ML estimates for materials that may not exist (not calculations).

We ran ML-PBEsol on Cs4KBiTaO3 [Cmc21, No. 36] and found that its room-temperature resistivity is 46.4 uOhm cm.
We ran ML-r2SCAN on RhCu2 [P-3m1, No. 164] and found that its room-temperature resistivity is 5.9 uOhm cm.
We ran ML-r2SCAN on Sc3SnP [Pm-3m, No. 221] and found that its room-temperature resistivity is 47 uOhm cm.
We ran ML-r2SCAN on HfAu2Si [Fm-3m] and found that its room-temperature resistivity is 49 uOhm cm.
We ran ML-r2SCAN on Ca3Co8B6 [Fmmm, No. 69] and found that its room-temperature resistivity is 23.8 uOhm cm.
We ran ML-r2SCAN on Zn4Ga2Al [R-3m, No. 166] and found that its room-temperature resistivity is 6.9 uOhm cm.
When CrNi9Ga2 [P4/mmm, No. 123] is calculated with ML-r2SCAN, the room-temperature resistivity is 31.4 uOhm cm.
When MnFe4Ga [P2/m, No. 10] is calculated with ML-PBEsol, the room-temperature resistivity is 27.5 uOhm cm.